Approximate values from a learned model for materials that may not exist:

Ag(110)–monolayer SnSe₂ interface / ML-r²SCAN+rVV10 / unrelaxed work of separation 1.09 J/m²
Ge2 In4 Ir1 Sr1 (P4/mbm, #127) / ML-DFT-r2SCAN / shear modulus 30.4 GPa
Y₀.₅Bi₀.₅ScO₃–KNbO₃ heterointerface, coherently strained to (001)-oriented BiAl₀.₂₅Sc₀.₇₅O₃ / an ML model of a dielectric-dependent hybrid with spin–orbit coupling (remark: this method failed a lab check) / electron barrier from the first layer into the second -2.12 eV
Bi3 Ga3 O7 P2 Y4 (F4̄3m, #216) / ML-DFT-r2SCAN / bulk modulus 85 GPa
C4H6N8O8 (P21) / ML-DFT-r2SCAN / bulk modulus 14.8 GPa
Ge3 In1 Sr2 (Pnma, #62), (1 0 1) slab / ML-DFT-r2SCAN / surface energy 0.63 J/m2
Si₀.₁₂₅Ge₀.₈₇₅–Si₀.₈₁₂₅Ge₀.₁₈₇₅ heterointerface, coherently strained to (001)-oriented Si₀.₇₅Ge₀.₂₅ / ML-HSE06 with spin–orbit coupling (remark: this method failed a lab check) / electron barrier from the first layer into the second -0.34 eV
ScB₁₂ contact on InGaAs₂(001) / ML-DFT-r2SCAN / interface energy 1.54 J/m²